Learned estimates of DFT results for real and hypothetical materials (not simulated directly)

ML-DFT (r2SCAN) run on Sr2Ca2Sc (space group I4/mmm, no. 139) finished: average acoustic velocity = 2.28 km s⁻¹
ML-DFT (r2SCAN) run on CaAg3Zn2 (space group Cmcm, no. 63) finished: average acoustic velocity = 1.90 km s⁻¹
ML-DFT (r2SCAN) run on Rb4Mg2Be2Sn4As11 (space group I-4, no. 82) finished: average acoustic velocity = 2.14 km s⁻¹
ML-DFT (r2SCAN) run on H8SnO6 (space group R-3) finished: average acoustic velocity = 2.58 km s⁻¹
ML-DFT (r2SCAN) run on Hf3Fe2Pt (space group P4/mmm) finished: average acoustic velocity = 2.35 km s⁻¹
ML-DFT (r2SCAN) run on Cr2TeSe4 (space group C2/m, no. 12) finished: average acoustic velocity = 2.14 km s⁻¹
ML-DFT (r2SCAN) run on Pd6Ga2Ge (space group P-62m, no. 189) finished: average acoustic velocity = 2.17 km s⁻¹
ML-DFT (r2SCAN) run on SrZnAgP (space group P4/nmm, no. 129) finished: average acoustic velocity = 2.21 km s⁻¹
ML-DFT (r2SCAN) run on Hf4P3Mn (space group I4/mmm) finished: average acoustic velocity = 3.16 km s⁻¹
ML-DFT (r2SCAN) run on Ti2CrNi (space group P4/mmm, no. 123) finished: average acoustic velocity = 3.36 km s⁻¹
ML-r²SCAN+rVV10 run on Sc4GaAsTe2 (space group P2/m) finished: average acoustic velocity = 3.16 km s⁻¹
ML-DFT (r2SCAN) run on Sr3GaSn (space group P21/m) finished: average acoustic velocity = 2.29 km s⁻¹
ML-DFT (r2SCAN) run on Ca2FeIr3 (space group Pmma, no. 51) finished: average acoustic velocity = 2.53 km s⁻¹
ML-DFT (r2SCAN) run on TiMnAl2 (space group Pm) finished: average acoustic velocity = 4.25 km s⁻¹
ML-DFT (r2SCAN) run on HfNi2Ge2 (space group I4/mmm) finished: average acoustic velocity = 2.64 km s⁻¹
ML-DFT (r2SCAN) run on CaGa3Al4 (space group P4/mmm) finished: average acoustic velocity = 3.51 km s⁻¹
ML-r²SCAN+rVV10 run on FrSe (space group P2_12_12_1, no. 19) finished: average acoustic velocity = 1.134 km s⁻¹
ML-DFT (r2SCAN) run on BaTi18N5 (space group Pmn2_1, no. 31) finished: average acoustic velocity = 4.09 km s⁻¹
ML-r²SCAN+rVV10 run on rhenium tetrafluoride (space group P2/c, no. 13) finished: average acoustic velocity = 1.99 km s⁻¹
ML-DFT (r2SCAN) run on MgNbPtCu (space group F-43m) finished: average acoustic velocity = 2.48 km s⁻¹
ML-DFT (r2SCAN) run on Sr2InSi2 (space group C2/m, no. 12) finished: average acoustic velocity = 2.83 km s⁻¹
ML-DFT (r2SCAN) run on Sc5GeTe5 (space group C2/m, no. 12) finished: average acoustic velocity = 2.98 km s⁻¹
ML-r²SCAN+U run on CaNiTi2O6 (space group R3) finished: average acoustic velocity = 4.69 km s⁻¹
ML-r²SCAN+U run on Sr4Sn3VO12 (space group Fmmm, no. 69) finished: average acoustic velocity = 4.39 km s⁻¹